At the ML-r²SCAN level, amorphous ZrO2 with a largely disordered Ag3Re metal gate (remark: a learned potential made the glass) shows a rigid work of separation of 0.87 J/m². At the ML-r²SCAN level, RhMo on amorphous HfSiO4 (remark: a learned potential made the glass) shows a rigid work of separation of 1.35 J/m². At the ML-r²SCAN level, amorphous HfO2 with an IrV metal gate (remark: a learned potential made the glass) shows a rigid work of separation of 3.16 J/m². At the ML-r²SCAN level, amorphous Al2O3 with a MnSi3 metal gate, with 2 O/nm² at the interface (remark: a learned potential made the glass) shows a rigid work of separation of 1.88 J/m². At the ML-r²SCAN level, crystalline IrSc on amorphous Al2O3 (remark: a learned potential made the glass) shows a rigid work of separation of 3.96 J/m². At the ML-r²SCAN level, amorphous HfO2 with a V3Zn metal gate (remark: a learned potential made the glass) shows a rigid work of separation of 2.44 J/m². According to ML-r²SCAN, amorphous SiO2 with a Ca3Ta metal gate (remark: a learned potential made the glass) has a rigid work of separation of 3.09 J/m². According to ML-r²SCAN, amorphous HfSiO4 with a Zr3W metal gate (remark: a learned potential made the glass) has a rigid work of separation of 2.74 J/m². At the ML-r²SCAN level, amorphous Al2O3 with a crystalline MgMo metal gate (remark: a learned potential made the glass) shows a rigid work of separation of 2.35 J/m². At the ML-r²SCAN level, amorphous HfO2 with a CdV metal gate (remark: a learned potential made the glass) shows a rigid work of separation of 0.93 J/m². At the ML-r²SCAN level, amorphous HfO2 with a crystalline Ru3Ti metal gate (remark: a learned potential made the glass) shows a rigid work of separation of 2.91 J/m². At the ML-r²SCAN level, amorphous HfO2 with a CaW metal gate (remark: a learned potential made the glass) shows a rigid work of separation of 2.76 J/m².